ML-r2SCAN+rVV10 with HSE06 band edges gives CdTe (110) [F-43m]/RbI (110) [Fm-3m] a VBM of CdTe relative to RbI of 1.5 eV.

ML-r2SCAN+rVV10 with HSE06 band edges gives Fm-3m PbSe(111) on P63/mmc Na3P(0001) a VBM of PbSe relative to Na3P of 0.3 eV.

ML-r2SCAN+rVV10 with HSE06 band edges gives MgAl2O4 (110) [Fd-3m]/Gd3BiO3 (20-1) [C2/m], fit 2 (remark: 4f levels left out) a VBM of MgAl2O4 relative to Gd3BiO3 of -5.5 eV.

ML-r2SCAN+rVV10 with HSE06 band edges gives CuGaS2 (101) [I-42d]/BaTiO3 (100) [Amm2] a VBM of CuGaS2 relative to BaTiO3 of 2.1 eV.

ML-r2SCAN+rVV10 with HSE06 band edges gives InN (10-10) [P6_3mc]/La2O2Se (0001) [P-3m1] a VBM of InN relative to La2O2Se of -0.1 eV.

ML-r2SCAN+rVV10 with HSE06 band edges gives F-43m AlSb(110) on P-43m Cu3VS4(110) a VBM of AlSb relative to Cu3VS4 of 0.8 eV.

ML-r2SCAN+rVV10 with HSE06 band edges gives GeTe (11-20) [R3m]/AlP (110) [F-43m] a VBM of GeTe relative to AlP of 1.4 eV.

ML-r2SCAN+rVV10 with HSE06 band edges gives ScAl3N4 (010) [Cm] [wurtzite (11-20)]/MoTe2 (0001) [P6_3/mmc] a VBM of ScAl3N4 relative to MoTe2 of -1.1 eV.

ML-r2SCAN+rVV10 with HSE06 band edges gives YCrO3 (110) [Pnma]/MoS2 (0001) [R3m], fit 2 a VBM of YCrO3 relative to MoS2 of -0.8 eV.

ML-r2SCAN+rVV10 with HSE06 band edges gives Mg4Nb2O9 (0001) [P-3c1]/Al2O3 (0001) [R-3c], fit 2 a VBM of Mg4Nb2O9 relative to Al2O3 of -0.5 eV.

ML-r2SCAN+rVV10 with HSE06 band edges predicts that OsP2 (101) [Pnnm]/BeO (10-10) [P6_3mc] has a VBM of OsP2 relative to BeO of 3.7 eV.

ML-r2SCAN+rVV10 with HSE06 band edges gives Ag2SiO3 (001) [P2_12_12_1]/In2Se3 (10-10) [P6_1] a VBM of Ag2SiO3 relative to In2Se3 of -0.3 eV.

ML-r2SCAN+rVV10 with HSE06 band edges gives As2S3 (010) [P2_1/c]/Ca2Ga2O5 (010) [Ima2] a VBM of As2S3 relative to Ca2Ga2O5 of 1.0 eV.

ML-r2SCAN+rVV10 with HSE06 band edges predicts that Ba5Ta4O15 (0001) [P-3m1]/ZrOS (100) [P2_13] has a VBM of Ba5Ta4O15 relative to ZrOS of -2.3 eV.

ML-r2SCAN+rVV10 with HSE06 band edges predicts that Rb2Se (111) [Fm-3m]/LaScO3 (100) [Pnma] has a VBM of Rb2Se relative to LaScO3 of 2.0 eV.

ML-r2SCAN+rVV10 with HSE06 band edges gives SiB3 (010) [Imma]/GaBO3 (10-11) [R-3c] a VBM of SiB3 relative to GaBO3 of 3.3 eV.

ML-r2SCAN+rVV10 with HSE06 band edges gives LuN (100) [Fm-3m]/Ba3P4 (110) [Fdd2] a VBM of LuN relative to Ba3P4 of -0.1 eV.

ML-r2SCAN+rVV10 with HSE06 band edges predicts that Ca2Si (100) [Pnma]/SiC2N4 (110) [Pn-3m] has a VBM of Ca2Si relative to SiC2N4 of 3.2 eV.

ML-r2SCAN+rVV10 with HSE06 band edges gives KO (111) [Cmce]/Ba3P4 (100) [Fdd2] a VBM of KO relative to Ba3P4 of -1.2 eV.

ML-r2SCAN+rVV10 with HSE06 band edges predicts that YAlO3 (001) [Pnma]/GaN (110) [F-43m] has a VBM of YAlO3 relative to GaN of -1.9 eV.

ML-r2SCAN+rVV10 with HSE06 band edges predicts that InGaAs2 (112) [P-4m2] [zincblende (110)]/GdGaO3 (001) [Pnma] (remark: 4f levels left out) has a VBM of InGaAs2 relative to GdGaO3 of 3.2 eV.

ML-r2SCAN+rVV10 with HSE06 band edges predicts that SrF2 (111) [Fm-3m]/Ag3AsSe3 (11-20) [R3c] has a VBM of SrF2 relative to Ag3AsSe3 of -4.8 eV.

ML-r2SCAN+rVV10 with HSE06 band edges gives CuInTe2 (001) [I-42d]/TaBO4 (110) [I4_1/amd] a VBM of CuInTe2 relative to TaBO4 of 4.0 eV.

ML-r2SCAN+rVV10 with HSE06 band edges gives Si3N4 (10-10) [P31c]/SnO2 (101) [P4_2/mnm] a VBM of Si3N4 relative to SnO2 of 1.7 eV.